Surrogate-model predictions

formula & space group & system & method & remark & result \\
\hline
cubic Sc2O3 & Ia-3 & complex of substitutional I on the O site and Ga occupying one Sc site at nearest-neighbour separation & surrogate HSE06 & shallow levels aren't counted & ε(+3/+1) − E_V 0.69 eV \\
rock-salt MgO & - & vacancy on the O sublattice next to the Cl_O substitutional defect & ML-predicted HSE06 & shallow levels aren't counted & position of the +2/+1 level above the VBM 3.37 eV \\
rutile GeO2 & - & complex of Mg at a site normally held by Ge and substitutional N on the O site at nearest-neighbour separation & ML-HSE06 & shallow levels aren't counted & (0/-1) level measured from the valence band maximum 1.53 eV \\
HfZrO4 & Pc & substitutional manganese on the zirconium sublattice next to tantalum in place of one hafnium atom, an ordered alloy & ML-HSE06 & shallow levels aren't counted & (+2/+1) level measured from the valence band maximum 0.93 eV \\
hexagonal La2O3 & - & Li atom at an interstitial site beside Nb replacing a La atom & ML-estimated HSE06 & shallow levels aren't counted & energy of the 0/-1 transition above the valence band top 4.84 eV \\
alpha-quartz silicon dioxide & #154 & complex of aluminum substituting for silicon and a vanadium interstitial & ML-predicted HSE06 & shallow levels aren't counted & transition level ε(1−/2−) measured from the VBM 7.68 eV \\
monoclinic HfO2 & P21/c & one Cu atom in an interstitial position with a single Ni interstitial as its nearest neighbour & estimated HSE06 & shallow levels aren't counted & transition level above valence band (+3/+2) 2.2 eV \\
sinoite (Si2N2O) & - & 1NN complex of the Ga-on-Si substitution with an interstitial Cu atom & ML-HSE06 & shallow levels aren't counted & (+1/0) level measured from the valence band maximum 1.43 eV \\
monoclinic ZrO2 & - & Cu substituting for Zr as a nearest neighbour of interstitial Co & surrogate HSE06 & shallow levels aren't counted & ε(-1/-2) referenced to the valence band edge 3.42 eV \\
cubic CaF2 & - & Sb on Ca's site next to a vacancy of F & ML-predicted HSE06 & shallow levels aren't counted & transition level above valence band (-3/-4) 9.24 eV \\
cubic gallium phosphide & - & complex formed by a vacant Ga site and interstitial vanadium & ML-predicted HSE & shallow levels aren't counted & acceptor ionization energy (0/-1) 0.71 eV \\
β-Ga2O3 & - & Co_i-O_i pair & ML-predicted HSE06 & shallow levels aren't counted & E(0/-1) − E_VBM 3.33 eV \\